1. BiPuRb2Te4 (P2/m): ML-r2SCAN+rVV10 predicted E_gap 0.86 eV
2. LaZnCu13Si3Ge2 (C2/m): ML-r²SCAN free-carrier plasma frequency 4.48 eV
3. ZnB9N (R-3m): ML-r²SCAN hole eff. mass 0.54 m_0
4. Cr2O4Sr (110) surface (Pnma): ML-r²SCAN surface energy γ 1.66 J/m²
5. amorphous Ta2Zr2O9/SiGe3 stack: ML-r2SCAN with hybrid band edges (remark: a learned potential made the glass; this method failed a lab check) conduction band offset E_c(insulator) − E_c(semiconductor) 1.51 eV
6. Mg8SSn2Te9 (Imm2): ML-r2SCANh formation enthalpy -0.95 eV per atom
7. Ga3O14Pb3SbSn2 (P321), lead diffusing interstitially, ion charge: 2, path: the easiest: ML-HSE06 on a learned potential's paths migration energy barrier 0.35 eV
8. amorphous 64.4MgO-13Ga2O3-22.6WO3 (mol%): ML-r²SCAN (remark: a learned potential made the glass) static relative permittivity 11.4
9. cubic La(100)/half-Heusler NbFeSb(110): ML-r2SCAN+rVV10 with HSE06 band edges (remark: this method failed a lab check) n-type Schottky barrier 0.62 eV
10. Zr2Si/AlGaN2(000-1) metal-semiconductor junction: ML-r2SCAN with HSE06 band edges (remark: this method failed a lab check) n-type Schottky barrier 1.62 eV
11. Na2BaTe2 (I4/mmm): ML-r2SCAN+rVV10 bulk modulus K 26.6 GPa
12. amorphous Fe68B21Ti11: ML-r²SCAN (remark: a learned potential made the glass; the modulus is about 15% above a fully relaxed glass's) elastic modulus (E) 168 GPa
13. Au5Ba3Mg (P6_3/mcm), neutral vacant barium site (Va_Ba), under barium-rich conditions: ML-r²SCAN ΔE_f 2.15 eV
14. MgMnO3 (11-20) surface (R3c): ML-r²SCAN ionization potential 6.73 eV
15. Cu5Ge2Sb3Sr5 (P4/mmm): ML-r²SCAN formation enthalpy -0.62 eV per atom
16. IrPdPt4 (001) surface (C2/m): ML-RPBE CH3 adsorption energy (RPBE) 0.82 eV
17. amorphous Ge35Se27S38: ML-r2SCAN with HSE06's shift (remark: a learned potential made the glass; this method failed a lab check) predicted E_g (Tauc) 1.77 eV
18. BaMn2O14P4 (P-1): ML-r2SCAN+U and HSE06 static k value 7.6
19. rhombohedral NaLuS2(10-14) grown on cubic FeSi(110): ML-r2SCAN+rVV10 (remark: this method failed a lab check) work of separation W_sep 1.00 J/m²
20. AgBaSTe2Y (Cmcm): ML-r2SCAN+rVV10 (remark: without LO-TO splitting) highest Γ-point phonon frequency 245 cm^-1
21. C2Cs2EuO6 (R-3m): ML-r2SCAN and HSE06 static k value 8.0
22. AlBiO4 (I4_1md), neutral vacant bismuth site (Va_Bi), under bismuth-rich conditions: ML-r²SCAN ΔE_f 8.86 eV
23. P63/mmc Mg(0001) on P-4m2 Si3Ge(210) [diamond structure (310)]: ML-r2SCAN+rVV10 with HSE06 band edges (remark: this method failed a lab check) n-type Schottky barrier 0.40 eV
24. ThO2(111) covered by Au(111): ML-r2SCAN+rVV10 with HSE06 band edges n-type Schottky barrier 3.35 eV